A fitted model's guesses for materials that may not exist (not first-principles results).

Within ML-HSE06 + SOC, the CdTe/Hg₀.₅Mg₀.₅S₀.₁₂₅Se₀.₁₂₅Te₀.₇₅ interface, (001) orientation, at the in-plane lattice constant of CdTe (remark: this method failed a lab check) is found to have a hole barrier from the first layer into the second of 0.09 eV.
the InGaAs (68.75% In)/InAsSb (12.5% Sb) interface, (110) orientation, at the in-plane lattice constant of InP was studied in ML-HSE06 + SOC (remark: this method failed a lab check), where its hole barrier from the first layer into the second equals -0.32 eV.
In0.125Al0.875P/GaAs0.25P0.75 on GaP(001) was studied in ML-HSE06 + SOC (remark: this method failed a lab check), where its hole barrier from the first layer into the second equals -0.64 eV.
Within ML-HSE06 + SOC, the In₀.₁₂₅Al₀.₆₈₇₅Ga₀.₁₈₇₅As/ZnTe interface, (001) orientation, at the in-plane lattice constant of In₀.₄₃₇₅Ga₀.₅₆₂₅P (remark: this method failed a lab check) is found to have a hole barrier from the first layer into the second of -0.64 eV.
Within ML-HSE06 + SOC, the InSb/InAlSb (87.5% In) interface, (001) orientation, at the in-plane lattice constant of In₀.₈₁₂₅Al₀.₁₈₇₅Sb (remark: this method failed a lab check) is found to have a hole barrier from the first layer into the second of 0.08 eV.
the InGaAs (87.5% In)/InAlAs (81.25% In) interface, (001) orientation, at the in-plane lattice constant of In₀.₇₅Al₀.₂₅As was studied in ML-HSE06 + SOC (remark: this method failed a lab check), where its hole barrier from the first layer into the second equals 0.12 eV.
the InGaAs (93.75% In)/Al₀.₈₇₅Ga₀.₁₂₅As₀.₀₆₂₅Sb₀.₉₃₇₅ interface, (001) orientation, at the in-plane lattice constant of In₀.₈₇₅Al₀.₁₂₅As was studied in ML-HSE06 + SOC (remark: this method failed a lab check), where its hole barrier from the first layer into the second equals -0.28 eV.
Within ML-HSE06 + SOC, In0.125Ga0.875As0.125Sb0.875/In0.125Al0.875As0.5625Sb0.4375 on InP(001) (remark: this method failed a lab check) is found to have a hole barrier from the first layer into the second of 0.84 eV.